Please note that all values here are machine-learned estimates of the indicated method's results, not actual calculations or measurements. Some random noise has been added.

What does ML-predicted r2SCAN give for the best-site segregation energy (interface minus semiconductor interior) of Y2Au on Si(110) with the C_i defect at the interface (remark: an idealized interface)? -2.6 eV.
System: Cl substituting for Ge in the first coordination shell of Na substituting for Ge in germanium; functional: ML-predicted HSE06; association energy (energy released on pairing, with all species neutral): 3.0 eV.
Note on the Ti_i defect bound to the AsV complex in silicon (remark: all defects neutral): stepwise interstitial binding energy with ML-predicted HSE06 is 2.73 eV.
For a system consisting of an interface between Cr3Si and Si(001) containing Ga on a host lattice site (remark: an idealized interface), the ML-predicted r2SCAN interface segregation energy (referenced to the dopant inside the semiconductor, negative if the best interface site attracts it) is about -0.9 eV.
Note that the ML-predicted r2SCAN interfacial segregation energy for the Nb interstitial at the buried interface of ErSi-covered Si(110) (remark: an idealized interface) is -1.5 eV.
Checked the ML-predicted r2SCAN segregation energy (energy change on moving the dopant from inside the semiconductor to its most stable interface site) for an extra vanadium atom between lattice sites at the interface between HfGe and Si(001) (remark: an idealized interface) and got about -1.5 eV.
